# Approximate values from a learned model (not first-principles results)

Calculations on O vacancy in AlAsO4 (C2/m) with ML-r2SCAN with HSE06 band edges (remark: further charges may be stable) yield an acceptor level (0/-1) above Ev of 4.53 eV.
With ML-HSE06 hybrid DFT, we obtain for substitutional Pb on the Bi site in ZnBi2Te4 (I-4, tetragonal) (remark: further charges may be stable) an acceptor level (0/-1) above Ev of 0.00 eV.
Calculations on substitutional N on the O site in Ba4AgAuO6 (Cmcm, orthorhombic) with ML-DD-RSH-CAM (remark: further charges may be stable) yield an acceptor level (0/-1) above Ev of 2.25 eV.
Calculations on F vacancy in BaCa2AlO4F (I4/mcm) with ML-r2SCAN with HSE06 band edges (remark: further charges may be stable) yield an acceptor level (0/-1) above Ev of 4.92 eV.
Calculations on As on Se's site in MgSe2 (Pa-3) with ML-r2SCAN with HSE06 band edges (remark: further charges may be stable) yield an acceptor level (0/-1) above Ev of 1.04 eV.
With ML-r2SCAN with HSE06 band edges, we obtain for interstitial Nd in Tb2NdBr6Cl3 (I-4) (remark: further charges may be stable; 4f levels left out) an acceptor level (0/-1) above Ev of 4.65 eV.
With ML-r2SCAN with HSE06 band edges, we obtain for substitutional C on the P site in ordered In0.25Ga0.75P (P-43m, cubic) (remark: further charges may be stable) an acceptor level (0/-1) above Ev of 0.04 eV.
Calculations on the H interstitial in yttrium(III) fluoride (P63/m, hexagonal) with ML-HSE06 hybrid DFT (remark: further charges may be stable) yield an acceptor level (0/-1) above Ev of 7.22 eV.